Machine-learning estimates for materials that may not exist (not simulated directly).

We ran ML-HSE06 + spin-orbit coupling on In0.25Ga0.75Sb/Al0.375Ga0.625As0.0625Sb0.9375 on GaAs(001) (remark: this method failed a lab check) and found that its valence-band edge of In0.25Ga0.75Sb above that of Al0.375Ga0.625As0.0625Sb0.9375 is 0.32 eV.
We ran ML-HSE06 + spin-orbit coupling on In0.125Ga0.875As0.1875Sb0.8125/Hg0.25Zn0.25Mg0.5Se (substrate: GaSb(001)) (remark: this method failed a lab check) and found that its valence-band edge of In0.125Ga0.875As0.1875Sb0.8125 above that of Hg0.25Zn0.25Mg0.5Se is 1.43 eV.
When Si1−xGex (x = 0.96875)/GaAs (substrate: In0.4375Al0.5625P(001)) is calculated with ML-HSE06 + spin-orbit coupling (remark: this method failed a lab check), the valence-band edge of Si0.03125Ge0.96875 above that of GaAs is 0.57 eV.
We ran ML-HSE06 + spin-orbit coupling on In0.5Al0.5As/In0.625Al0.375P on InP(001) (remark: this method failed a lab check) and found that its valence-band edge of In0.5Al0.5As above that of In0.625Al0.375P is 0.23 eV.
We ran ML-HSE06 + spin-orbit coupling on In0.625Ga0.375As/In0.125Ga0.875As0.125Sb0.875 on InP(001) (remark: this method failed a lab check) and found that its valence-band edge of In0.625Ga0.375As above that of In0.125Ga0.875As0.125Sb0.875 is -0.77 eV.
When In0.9375Ga0.0625As0.9375Sb0.0625/InAs1−xPx (x = 0.375) (substrate: GaSb(001)) is calculated with ML-HSE06 + spin-orbit coupling (remark: this method failed a lab check), the valence-band edge of In0.9375Ga0.0625As0.9375Sb0.0625 above that of InAs0.625P0.375 is 0.15 eV.
When Si1−xGex (x = 0.96875)/Si1−xGex (x = 0.53125) (substrate: Si0.6875Ge0.3125(001)) is calculated with ML-HSE06 + spin-orbit coupling (remark: this method failed a lab check), the valence-band edge of Si0.03125Ge0.96875 above that of Si0.46875Ge0.53125 is 0.47 eV.
When In0.25Ga0.75As0.4375P0.5625/Si (substrate: GaAs(110)) is calculated with ML-HSE06 + spin-orbit coupling (remark: this method failed a lab check), the valence-band edge of In0.25Ga0.75As0.4375P0.5625 above that of Si is -0.11 eV.
We ran ML-HSE06 + spin-orbit coupling on In0.1875Al0.3125Ga0.5N/ZnO (substrate: GaN(0001)) (remark: this method failed a lab check) and found that its valence-band edge of In0.1875Al0.3125Ga0.5N above that of ZnO is -0.11 eV.
When In0.75Al0.125Ga0.125P/GaAs1−xPx (x = 0.3125) (substrate: InP(001)) is calculated with ML-HSE06 + spin-orbit coupling (remark: this method failed a lab check), the valence-band edge of In0.75Al0.125Ga0.125P above that of GaAs0.6875P0.3125 is -0.53 eV.
When AlAs1−xPx (x = 0.5625)/AlxGa1−xSb (x = 0.4375) (substrate: In0.625Ga0.375P(001)) is calculated with ML-HSE06 + spin-orbit coupling (remark: this method failed a lab check), the valence-band edge of AlAs0.4375P0.5625 above that of Al0.4375Ga0.5625Sb is -1.54 eV.
We ran ML-HSE06 + spin-orbit coupling on AlxGa1−xAs (x = 0.4375)/InxAl1−xP (x = 0.875) (substrate: GaAs(001)) (remark: this method failed a lab check) and found that its valence-band edge of Al0.4375Ga0.5625As above that of In0.875Al0.125P is 0.17 eV.
We ran ML-HSE06 + spin-orbit coupling on ZnxCd1−xSe (x = 0.1875)/AlxGa1−xSb (x = 0.9375) (substrate: InAs(001)) (remark: this method failed a lab check) and found that its valence-band edge of Zn0.1875Cd0.8125Se above that of Al0.9375Ga0.0625Sb is -1.18 eV.
When In0.5625Al0.1875Ga0.25As/InAs1−xPx (x = 0.375) (substrate: GaAs(001)) is calculated with ML-HSE06 + spin-orbit coupling (remark: this method failed a lab check), the valence-band edge of In0.5625Al0.1875Ga0.25As above that of InAs0.625P0.375 is -0.04 eV.
We ran ML-HSE06 + spin-orbit coupling on Zn0.9375Mg0.0625S0.0625Se0.9375/Si0.21875Ge0.78125 on ZnSe(001) (remark: this method failed a lab check) and found that its valence-band edge of Zn0.9375Mg0.0625S0.0625Se0.9375 above that of Si0.21875Ge0.78125 is -1.42 eV.
When Hg0.4375Cd0.5625S0.375Se0.625/InAs0.375P0.625 on InP(001) is calculated with ML-HSE06 + spin-orbit coupling (remark: this method failed a lab check), the valence-band edge of Hg0.4375Cd0.5625S0.375Se0.625 above that of InAs0.375P0.625 is -0.33 eV.